# Approximate values from a learned model for known or invented materials

With ML-r2SCAN+rVV10 with HSE06 band edges, we obtain for Zr (10-10) on a tetragonal BaTiO₃ (210) substrate (remark: this method failed a lab check) an n-type SBH of 0.0 eV. With ML-r2SCAN+rVV10 with HSE06 band edges, we obtain for Cmcm SrSn(111) on P63mc AlN(10-10) (remark: this method failed a lab check) an n-type SBH of 2.6 eV. With ML-r2SCAN+rVV10 with HSE06 band edges, we obtain for Nb₃Sn (100) on a TiO₂ (100) [P4₂/mnm] substrate (remark: this method failed a lab check) an n-type SBH of 0.5 eV. Calculations on Ti₂GaC (0001) on a hexagonal MoTe₂ (0001) substrate with ML-r2SCAN+rVV10 with HSE06 band edges (remark: this method failed a lab check) yield an n-type SBH of 0.4 eV. With ML-r2SCAN+rVV10 with HSE06 band edges, we obtain for Ti₂Se (010) on a BaGeO₃ (001) substrate (remark: this method failed a lab check) an n-type SBH of 0.4 eV. Calculations on Nb₃Te (110) on a LaYO₃ (100) substrate with ML-r2SCAN+rVV10 with HSE06 band edges (remark: this method failed a lab check) yield an n-type SBH of 2.1 eV. Calculations on Cu₃Al (001) on a Bi₄Si₃O₁₂ (100) substrate with ML-r2SCAN+rVV10 with HSE06 band edges (remark: this method failed a lab check) yield an n-type SBH of 2.1 eV. With ML-r2SCAN+rVV10 with HSE06 band edges, we obtain for TaC (100) on a Ca₄As₂O (001) substrate (remark: this method failed a lab check) an n-type SBH of 0.7 eV.